Neural-network predictions for possibly hypothetical materials (not simulated directly):

Formula; Symmetry; Case; Method; Remark; Acceptor ionization energy (0/1−) [eV]
boron disulfide (BS2); P21/c; substitutional N impurity at the S site; ML-r2SCAN+rVV10 with HSE06 band edges; further charges may be stable; 1.17
Mg3Zr2O7; Cmcm; B on Zr's site; ML-PBE0; further charges may be stable; 1.63
Ga4AlSb5; R3m; Mg on Ga's site; ML-r2SCAN+rVV10 with HSE06 band edges; further charges may be stable; 0.01
K2NaSbS4; P4/mmm; Na vacancy; ML-r2SCAN+rVV10 with HSE06 band edges; further charges may be stable; 0.85
Y3ONS2; C2/m; Mg on Y's site; ML-r2SCAN with HSE06 band edges; further charges may be stable; 0.77
BiSbS2O2; P1; substitutional Ni impurity at the Bi site; ML-HSE06 hybrid DFT; further charges may be stable; 0.15
magnesium metaphosphate (MgP2O6); C2/c; substitutional C impurity at the O site; ML-HSE06 hybrid DFT; further charges may be stable; 3.97
Sc2TeS2; Fddd; Te vacancy; ML-r2SCAN with HSE06 band edges; further charges may be stable; 1.28
aluminium selenide (Al2Se3); P-1; substitutional Ru impurity at the Se site; ML-r2SCAN+rVV10 with HSE06 band edges; further charges may be stable; 1.41
CaZrV2O8; I-4m2; substitutional Al impurity at the Zr site; ML-r2SCAN with HSE06 band edges; further charges may be stable; 1.06
C9H7BrO4Zn; Cm; H vacancy; ML-r2SCAN+rVV10 with HSE06 band edges; further charges may be stable; 2.76
Cu2CdSnSe2S2; Fmm2; substitutional N impurity at the Se site; ML-r2SCAN with HSE06 band edges; further charges may be stable; 0.13
WSeO; P-6m2; Se on the W site; ML-HSE06 hybrid DFT; further charges may be stable; 1.01
C2S (Ca2SiO4); Fd-3m; Si on the Ca site; ML-DD-RSH-CAM; further charges may be stable; 6.49
GaAl2P3; Cc; substitutional Fe impurity at the Ga site; ML-r2SCAN with HSE06 band edges; further charges may be stable; 1.25
Dy(SeO3)F; P21/m; F vacancy; ML-DD-RSH-CAM; "further charges may be stable; 4f levels left out"; 6.64